Machine-learning estimates, not calculations

Crystal & Case & Method & Binding energy of the +4 complex [eV] \\
\hline
monoclinic HfO2 & Te on O's site next to W on Hf's site & estimated HSE06 & -0.38 \\